According to ML-r2SCAN, Mg₂ZnRh₇ in P4̄m2, no. 115 has a fraction of daylight transmitted by a 10-nm-thick film of 16.1 %.
At the ML-r2SCAN level, Zr₃CBi in Cmmm, no. 65 shows a fraction of daylight transmitted by a 10-nm-thick film of 29.8 %.